1. potassium orthovanadate in Pmn2₁: ML-r2SCAN meta-GGA ε_s 6.36
2. manganese chromate in Cmcm: ML-r²SCAN+U, with HSE06's ε∞ ε_s 9.9
3. Bi₄N₄S₅Te₂ in C2/m: ML-r²SCAN and r²SCAN+rVV10 ε_s 62.4
4. NbSe₄Y in P3̄c1: ML-r2SCAN meta-GGA ε_s 48.9
5. Ge3O2S in Cc: ML-r²SCAN and r²SCAN+rVV10 ε_s 11.3
6. calcium metaantimonate in Pnma: ML-HSE06 hybrid DFT ε_s 11.5
7. FeO₆Rh₃ in R3: ML-r²SCAN+U, with PBEsol+U's ε∞ ε_s 20.7
8. Na8TiAs4 in Fd-3m: ML-r²SCAN and r²SCAN+rVV10 ε_s 10.1